These calculated values have been blurred a little, so none is exact.

For reference, the approximate DFT-r2SCAN minimum energy found with respect to the nearest pair for charge -4 and defect–defect distance 4.56 Å for the (Ca_{Zr}–Mg_{Zr}) defect complex in monoclinic zirconium oxide is -0.1 eV.
The energy of segregation from the silicon interior to the interface that approximate DFT-r2SCAN assigns to P incorporated on Ge or Si sites at the boundary between the Ge layer and the underlying Si(111) (1.95 × 10¹⁴ atoms per square centimeter) is 0.04 eV.
The approximate DFT-HSE06 result for the metastable E(+2/+1) - E_VBM of the (Hf_{Si}–V_{O}) defect complex in low quartz (silicon dioxide) (remark: Hf_Si–v_O(+2) may not be converged) is 3.91 eV.
In approximate DFT-r2SCAN, the grain boundary segregation free energy associated with B dissolved in W at 600 K is -4.0 eV.
Our approximate DFT-HSE06 estimate of the pair binding energy (isolated defects minus complex) for (As_{Ga}-Be_{Ga})^{0} from As_{Ga}^{+1} + Be_{Ga}^{-1} for As on Ga's site next to Be on Ga's site in zinc-blende GaAs (F-43m) is about -0.10 eV.
According to approximate DFT-r2SCAN, the grain boundary segregation free energy for Zr dissolved in Al at 450 K equals -0.62 eV.
Result for the lithium interstitial defect at the interface formed by Si0.5Ge0.5 on the (001) face of germanium (1.55 × 10¹⁴ atoms per square centimeter) (remark: the alloy is an ordered stand-in), approximate DFT-r2SCAN level, E(solute at interface) − E(solute in bulk Si0.5Ge0.5): 0.09 eV.
With the approximate DFT-HSE06 functional, the E_v(In0.5Ga0.5As) - E_v(InP) for the In0.5Ga0.5As/InP(001) interface works out to about 0.47 eV.
For a Bi2Te2S/MoO3 van der Waals heterostructure (remark: unreliable, as it has next to no gap), approximate r²SCAN+rVV10 with HSE06 band edges gives the E_c(Bi2Te2S) - E_c(MoO3) as about 0.69 eV.
Modelling the (V_{W}–H_{i}) defect complex in 2H-tungsten disulphide (P6_3/mmc) with approximate DFT-HSE06, one finds that the pair binding energy (isolated defects minus complex) for neutral pair from neutral constituents is 2.76 eV.
The entry for a GaS/TiNBr van der Waals heterostructure records the approximate r²SCAN+rVV10 with HSE06 band edges E_c(GaS) - E_c(TiNBr) as about 2.14 eV.
Modelling the (Ba_{Hf}–Lu_{Hf}) defect complex in monoclinic hafnium dioxide (P2_1/c) (remark: the host may rearrange around Ba_Hf–Lu_Hf(-1)) with approximate DFT-HSE06, one finds that the E(−1/−3) - E_VBM is about 2.1 eV.
Here the energy for Si-site substitution in the sixth atomic plane of Si with respect to the main interfacial site for B incorporated on Ge or Si sites at the boundary between the Ge layer and the underlying Si(111) (1.95 × 10¹⁴ atoms per square centimeter) is given by approximate DFT-r2SCAN as 0.52 eV.
For reference, the approximate r²SCAN+rVV10 interlayer separation energy for bilayer Bi2SeS2 (remark: this method failed a lab check: work of separation) is about 0.3 J/m^2.
With the approximate DFT-r2SCAN functional, the E_v(In0.5Al0.5As) - E_v(In0.5Ga0.5As) for the In0.5Al0.5As/In0.5Ga0.5As(001) interface works out to -0.31 eV.
Approximate DFT-r2SCAN | interfacial N-site Bi in the AlN/GaN(0001) heterostructure (2.85 × 10¹⁴ atoms per square centimeter) | E(solute at interface) − E(solute in bulk GaN) | about -0.01 eV
If approximate r²SCAN+rVV10 with HSE06 band edges is used for WSe2(0001) [P6_3/mmc]/Na2S5(110) [Pnma], the resulting E_c(WSe2) - E_c(Na2S5) is about -1.51 eV.
